A fitted model's guesses for materials that may not exist:

RbCoRhSe3 [P21/m], Ru on Rh's site; an ML model of the study of a defect (r²SCAN+rVV10, against HSE06's band edges) (remark: further charges may be stable); ΔHf of the defect at EF = E_VBM + Eg/2 in its most favorable growth limit: 0.50 eV
single-layer MoSSe (Se side down) supported on Au(111); ML-r²SCAN+rVV10 with HSE06 band edges (remark: this method failed a lab check); electron Schottky barrier: 0.92 eV